Estimates from a network trained on simulations for possibly hypothetical materials (not calculations)

compound	space group	case	theory	remark	result
amorphous IGZO (In:Ga:Zn = 44:31:25)	-	-	ML-r²SCAN+rVV10	a learned potential made the glass	formation energy E_f -1.80 eV/atom
amorphous germanium-arsenic-tellurium-selenium (25 at.% Ge, 22 at.% As, 13 at.% Te and 40 at.% Se)	-	-	an ML model of a learned potential	-	mass per unit volume 4.49 g/cm3
4H-SiC with an amorphous Ga₀.₆Zn₀.₄O₁.₃ overlayer	-	-	ML-r²SCAN with hybrid band edges	a learned potential made the glass; this method failed a lab check	conduction-band edge of the insulator above that of the semiconductor -1.28 eV
Ni₇Ru₅(101) surface	P2₁	-	ML-RPBE	-	RPBE ΔE_ads(*O) -0.16 eV
amorphous arsenic-sulfur (51 at.% As and 49 at.% S)	-	-	ML-r²SCAN+D3	a learned potential made the glass	energy of formation -0.03 eV/atom
Au₂La₄O	Fd3̄m	-	ML-r²SCAN+rVV10	-	predicted energy band gap 0.00 eV
Ni₂Rh₃Se₂Te₂	Immm	-	ML-r²SCAN+rVV10	-	formation energy -0.27 eV/atom
Rb₂Ni(SO₄)₂·6H₂O(102̄) surface	P2₁/c	from the bulk band edges	ML-r²SCAN+U	-	ionisation energy 6.30 eV
amorphous In-Sn-Ti-Si-O (cation ratio In:Sn:Ti:Si = 50:17:18:15)	-	-	ML-r²SCAN+rVV10	a learned potential made the glass	formation energy E_f -2.26 eV/atom
SrMg2WN4	Pmn21	(010) surface	ML-r2SCAN	-	ionisation energy 4.17 eV
AsCsH₂O₃	P1̄	-	ML-r2SCAN	-	K_0 16.9 GPa
HfNi2Si2 on AlSb(110)	-	-	ML-r2SCAN	-	interfacial energy per unit area (γ_int) 1.17 J/m²
AlLa₄Ni	P2₁/m	-	ML-r2SCAN	-	K_0 38.0 GPa
Al₀.₉₃₇₅Ga₀.₀₆₂₅P₀.₀₆₂₅Sb₀.₉₃₇₅/GaSb heterojunction grown on InP(110)	-	-	ML-HSE06 + SOC	this method failed a lab check	valence-band edge of the first layer above that of the second layer -0.48 eV
BaCuScSeTe₂	Cmcm	diffusion of interstitial copper, ion charge: 1, path: the easiest	ML-r²SCAN+rVV10 on a learned potential's paths	-	activation energy for migration 0.47 eV
O₁₀Sr₇Y₂	R3̄m	at 300 K	ML-r2SCAN	-	lattice thermal conductivity κ_l in the absence of isotopic disorder 4.8 W/(m K)